Estimates, from a fitted model

# ML-estimated E_g [electron-volts]; ML-estimated tensile modulus [GPa]; ML-estimated volume per atom [Å³/atom]; ML-estimated isotropic shear modulus [GPa]
RbInW3O8 = 1.36, 160, 13.17, 64
Li0.96Zn0.04SbO3 = 4.24, 170, 10.70, 71
Ca0.25CoMg0.75O7P2 = 4.19, 130, 11.01, 55
RbAl3GeO7 = 6.02, 110, 13.81, 43.9
CsRb(SbSe4)2 = 1.74, 22, 32.4, 8.9
CaCe2Se4 (I-43d) = 1.82, 77, 26.3, 30.1
La3MnCuSe7 (P63) = 1.49, 72, 24.7, 28.2
BaTi0.48Zr0.52O3 = 3.31, 250, 13.79, 102